According to ML-r2SCAN+rVV10, P2₁/m TiS₃(001)/Cmc2₁ Rb₂Se₃(110) (remark: this method failed a lab check) has a work of separation of 0.26 J/m².
At the ML-r2SCAN+rVV10 level, melt-quenched amorphous Fe₀.₀₈Sb₀.₃Se₀.₆₂ (remark: a learned potential made the glass) shows a density of 5.12 g/cm³.
At the ML-r²SCAN level, the (11̄1) surface plane of BaMgSn₂Se₆ in P1̄ (from the bulk band edges) shows an ionization potential of 5.88 eV.
According to ML-r2SCAN+U, Na₂BaCuV₂O₈ in C2/c has a formation energy of -2.39 eV/atom.
According to ML-r2SCAN+D3, melt-quenched amorphous Ge₀.₃₅Si₀.₁₅Se₀.₅ (remark: a learned potential made the glass) has a formation energy of -0.16 eV/atom.
At the ML-HSE06, on the structure from r2SCANh level, (NH4)2Ge7O15 in C2/c shows an electronic permittivity in HSE06 of 2.79.
According to ML-r²SCAN, a-Co₀.₇₃Mg₀.₂₇ (remark: a learned potential made the glass) has a formation energy of 0.09 eV/atom.
According to ML-r2SCAN with HSE06 band edges, HfOs on SiGe(110) (remark: this method failed a lab check) has an electron barrier of 0.52 eV.